Formula	Symmetry	Method	Result
C16H9NO2Se	P-1	ML-r²SCAN+rVV10	volumetric mass density 1.76 g/cm^3
ZnRh2Ba6	Fmmm	ML-r²SCAN+rVV10	650 nm reflectance 46.5 %
NpSc4Cu2O10	P-1	ML-DFT-HSE06	sub-bandgap reflectance 0.126
C6H10S2	P21/c	ML-r²SCAN and r²SCAN+rVV10	lattice contribution to the static dielectric constant 0.65